Machine-learning estimates, not calculations

1. Fm-3m NaF(100) on P42/mnm SnO2(101): estimated r2SCAN+rVV10 interfacial work of separation 0.62 J m⁻²
2. SrF2(110) [Fm-3m] on top of Sr2SnS4(010) [Ama2]: estimated r2SCAN+rVV10 interfacial work of separation 0.74 J m⁻²
3. TbTe(100) [Fm-3m] on top of LaMg2(110) [Fd-3m]: estimated r2SCAN+rVV10 interfacial work of separation 1.2 J m⁻²
4. Rh(100) [Fm-3m] on top of CdCN2(01-12) [R-3m]: estimated r2SCAN+rVV10 (remark: this method failed a lab check: work of separation) interfacial work of separation 1.64 J m⁻²
5. P63/mmc C(0001) on Pmc21 InGaN2(010) [wurtzite (10-10)]: estimated r2SCAN+rVV10 (remark: this method failed a lab check: work of separation) interfacial work of separation 0.47 J m⁻²
6. SnO2(100) [P4_2/mnm] on top of C(100) [Fd-3m]: estimated r2SCAN+rVV10 interfacial work of separation 2.34 J m⁻²
7. Bi2Ru2O7(111) [Fd-3m] on top of LiCl(100) [Fm-3m]: estimated r2SCAN+rVV10 (remark: this method failed a lab check: work of separation) interfacial work of separation 0.41 J m⁻²
8. R-3c Ni3C(01-12) on C2/m Nb2Se(100): estimated r2SCAN+rVV10 interfacial work of separation 2.89 J m⁻²
9. BaAg5(0001) [P6/mmm] on top of NbIr(101) [P4/mmm]: estimated r2SCAN+rVV10 interfacial work of separation 2.61 J m⁻²
10. Co(0001) [P6_3/mmc] on top of HfO2(111) [Fm-3m]: estimated r2SCAN+rVV10 (remark: this method failed a lab check: work of separation) interfacial work of separation 1.12 J m⁻²
11. Nb2O5(100) [C2/c] on top of LaGaO3(110) [Pnma]: estimated r2SCAN+rVV10 interfacial work of separation 1.59 J m⁻²
12. LaH2(110) [Fm-3m] on top of Ti5Se4(110) [I4/m]: estimated r2SCAN+rVV10 interfacial work of separation 1 J m⁻²
13. ZrPtGe(100) [Pnma] on top of W2C(010) [Pbcn]: estimated r2SCAN+rVV10 interfacial work of separation 4.96 J m⁻²
14. Nb4N5(100) [I4/m] on top of HfSiS(001) [P4/nmm]: estimated r2SCAN+rVV10 interfacial work of separation 1.09 J m⁻²
15. TaSb2(001) [C2/m] on top of TiGe2(010) [Fddd]: estimated r2SCAN+rVV10 interfacial work of separation 2.47 J m⁻²
16. Zr(0001)/TiAl-terminated antiperovskite-structured Ti3AlN(111): estimated r2SCAN+rVV10 (remark: this method has passed no lab check, and failed one on pairs that react) interfacial work of separation 3.86 J m⁻²
17. Ni3Ge(110) [Pm-3m] on top of SiO2(110) [I-42d]: estimated r2SCAN+rVV10 (remark: this method failed a lab check: work of separation) interfacial work of separation 1.87 J m⁻²
18. ThOTe(001) [P4/nmm] on top of UO3(100) [Pm-3m]: estimated r2SCAN+rVV10 interfacial work of separation 0.69 J m⁻²
19. TiAl(110) [P4/mmm] on top of Cr3C(011) [Pnma]: estimated r2SCAN+rVV10 interfacial work of separation 4.41 J m⁻²
20. Pb(001)/sinoite-structured Si2N2O(010): estimated r2SCAN+rVV10 (remark: this method failed its lab check) interfacial work of separation 0.8 J m⁻²
21. AlB2(10-11) [P6/mmm] on top of TiS3(001) [P2_1/m]: estimated r2SCAN+rVV10 (remark: this method failed a lab check: work of separation) interfacial work of separation 0.9 J m⁻²
22. Fm-3m YSb(100) on I4/mcm Ta2Ni(211): estimated r2SCAN+rVV10 interfacial work of separation 2.55 J m⁻²
23. La(111)/ruthenium diboride-structured OsB2(110): estimated r2SCAN+rVV10 (remark: this method has passed no lab check, and failed one on pairs that react) interfacial work of separation 3.28 J m⁻²
24. BaPd(111) [Cmcm] on top of Al2Ge2O7(100) [C2/c]: estimated r2SCAN+rVV10 (remark: this method failed a lab check: work of separation) interfacial work of separation 2.29 J m⁻²